Every entry in this file is a machine-learned estimate of what the listed functional would return, not a calculated or measured result. Some random noise has been added.

The value we adopt for the surrogate r²SCAN+rVV10 work of separation after relaxation of Pd(111) deposited over chlorine impurities at 6.0e14 cm⁻² on polar orthorhombic hafnia-type ZrO₂(210) (remark: this method failed a lab check: a work of adhesion's change between two substrates) is about 0.67 J/m^2.
Evaluating the binding energy (energy released when two neutral defects form a neutral pair) for the tantalum adatom with the tantalum adatom as its nearest neighbour in 1L-MoSe₂ with surrogate HSE06 hybrid DFT gives about 2.66 eV.
With the surrogate r2SCAN meta-GGA functional, the relaxed separation work for TaSi₂(0001) covered first with oxygen at a dose of 1.0e15 cm^-2 and then with Cu(111) (remark: not checked against measurements) works out to 0.6 J/m^2.
Note that the surrogate HSE06 hybrid DFT binding energy of the complex for neutral pair from neutral constituents (energy cost of separating the pair) for Au on Be's site next to Bi on O's site in wurtzite BeO (P63mc) is 2.67 eV.
If surrogate HSE06 hybrid DFT is used for Cu on B's site next to Pd on B's site in BN (F-43m), the resulting E_b (positive means attraction) for neutral defects is 1.3 eV.
Applied to the magnesium-on-Si substitution at the interface that Si(110) forms with Sc₃In (remark: an idealized interface), surrogate r2SCAN meta-GGA gives the energy of segregation (dopant at the optimal interface site minus dopant in the semiconductor) as -2.4 eV.
The surrogate r2SCAN meta-GGA dopant segregation energy for substitutional indium on the Si site where NbC meets SiGe(110) (remark: an idealized interface) is about -1.1 eV.
With the surrogate r2SCAN meta-GGA functional, the dopant segregation energy for the V₃Sn/Si(111) heterointerface hosting phosphorus at a site normally held by Si (remark: an idealized interface) works out to -1.21 eV.
We consider Pd_i–Zr_i in rhombohedral AlLaO3, for which the surrogate HSE06 hybrid DFT association energy for neutral defects (positive means attraction) is 1.51 eV.
The surrogate r2SCAN meta-GGA number for the relaxed film-substrate work of separation of the interface between RuAl(110) and MoC(101̄0) containing 2.7 atoms/nm² of titanium (remark: not checked against measurements) is 2.75 J/m^2.
The surrogate r²SCAN+rVV10 data give the interfacial work of separation for the Cu(111)/baddeleyite-type ZrO₂(1̄11) stack with 1.00 ML of sulfur between the layers (remark: this method failed a lab check: a work of adhesion's change between two substrates) as 0.3 J/m^2.
Note on a single vanadium interstitial trapped by a complex of one vacancy and two Mg on adjoining lattice sites in diamond cubic silicon: sequential binding energy (energy with which the preformed neutral cluster holds one further neutral interstitial) with surrogate HSE06 hybrid DFT is 2.0 eV.
For a system consisting of RuB₂(110) coated with Pb(111), with nitrogen at a dose of 8.2e14 cm^-2 at the boundary (remark: this method has passed no lab check, and failed one on pairs that react), the surrogate r²SCAN+rVV10 work of separation (relaxed separated slabs minus the joined interface, per unit area, with the impurity on its preferred side) is 1.33 J/m^2.
The surrogate r2SCAN meta-GGA functional places the best-site segregation energy for carbon substituting for Si at an interface site in the LaSi/SiGe(100) stack (remark: an idealized interface) at -0.8 eV.
For the defect in diamond cubic elemental silicon made by adding an extra sulfur atom between lattice sites to the vacancy-dopant cluster Be3V, the capture energy (drop in energy on adding one neutral interstitial to the neutral cluster) expected from surrogate HSE06 hybrid DFT is 5.89 eV.
Method: surrogate r2SCAN meta-GGA; property: segregation energy (energy change on moving the dopant from inside the semiconductor to its most stable interface site); structure: one gold atom in an interstitial position at an interface site in the Ta₂Si (CuAl2 type)/Si(100) stack (remark: an idealized interface); value: -2.21 eV.
Going by surrogate r2SCAN meta-GGA, the work of separation (relaxed, with the impurity staying on whichever surface gives the lower energy) for Ca(111) on N-terminated Ta₂N(112̄1) with 2.0 atoms/nm² of carbon where the two meet (remark: not checked against measurements) should be about 1.55 J/m^2.
With the surrogate r²SCAN+rVV10 functional, the work of separation (relaxed, with the impurity staying on whichever surface gives the lower energy) for the Ag(001)/ZnO(101̄0) interface with 7.0 atoms of carbon per square nanometre (remark: this method failed a lab check: a work of adhesion's change between two substrates) works out to about 0.37 J/m^2.
